Surrogate-model predictions

Q: What does ML-predicted hybrid DFT (HSE06) give for a complex of substitutional Ge on the Zn site and substitutional Al on the Zn site in sphalerite zinc selenide?
A: The binding energy (positive if they attract) (between neutral defects) is 0.2 eV.

Task: estimate the ML-predicted DFT (r2SCAN) result for diffusion of Y-site Fe via Y vacancies in rhombohedral yttrium oxyfluoride in R-3m, #166 (rhombohedral, 2- charge state).
Answer: migration barrier 2.91 eV

Q: What does ML-estimated hybrid DFT (HSE06) give for a complex of substitutional Se on the O site and substitutional Be on the Zn site in B4 zinc oxide?
A: The binding energy (positive if they attract) (Be_Zn(+1) + Se_O(+2) → Be_Zn–Se_O(+3)) is 0.79 eV.

Q: What does estimated hybrid DFT (HSE06) give for a complex of substitutional Si on the Zr site and substitutional La on the Zr site in monoclinic ordered Hf₀.₅Zr₀.₅O₂ in Pc, #7 (long-range-ordered alloy)?
A: The binding energy (positive if they attract) (Fermi level at the host's own trapped hole's level) is 0.43 eV.